Estimates, from a fitted model

For each compound: ML-estimated band gap [electron-volts]; ML-estimated ε_∞
Li4Ta2PtI6O24 = 2.6, 4.2
Sr0.06Ba5.94Ru2ON6 = 0.46, 8
Eu<sub>0.05</sub>Ba<sub>0.95</sub>BiSe<sub>3</sub> = 0.8, 12
CaB5 [P6/mmm] = 1.3, 7.8
V3CoH6NO10 = 2.1, 3.6
BiKSeS = 1.1, 8
Ag<sub>2</sub>TeO<sub>4</sub> = 2.1, 4.2
TaPrO<sub>4</sub> = 4.4, 4.6
Eu3Ag2Ge2Te8 = 1.1, 11
Mg<sub>0.03</sub>Cd<sub>0.97</sub>O = 2.6, 5.2
K<sub>2</sub>In<sub>2.25</sub>Ga<sub>0.75</sub>CuSe<sub>6</sub> = 1.7, 5.3
Lu<sub>0.7</sub>Nd<sub>0.3</sub>VO<sub>4</sub> = 3.6, 4.0
Ba<sub>5</sub>La<sub>2</sub>Se<sub>8</sub> = 2.5, 6.1
K<sub>2</sub>ErAsPbS<sub>6</sub> = 2.0, 5.3
Cs<sub>0.9</sub>Rb<sub>0.1</sub>CuBr<sub>3</sub> = 1.7, 3.9
EuTbCs<sub>4</sub>Cl<sub>9</sub> = 3.1, 2.5
Al<sub>4</sub>Sr<sub>6</sub>B<sub>14</sub>O<sub>33</sub> = 5.6, 2.8
Hf0.95Zr0.05Se2 = 1.2, 9
H<sub>4</sub>AgC<sub>2</sub>O<sub>2</sub>N<sub>3</sub> = 4.1, 3.0
K3Li3HfZn3S8 = 3.3, 4.3
In<sub>2</sub>PrRb<sub>11</sub>Sb<sub>2</sub>Cl<sub>30</sub> = 3.5, 2.6
SbSeBr<sub>0.89</sub>Cl<sub>0.11</sub> = 1.8, 9
ZnEr<sub>9</sub>La<sub>3</sub>S<sub>20</sub>H<sub>2</sub> = 2.4, 6.7
Ba<sub>0.64</sub>Ge<sub>0.36</sub>Te<sub>7</sub>Bi<sub>4</sub> = 0.21, 27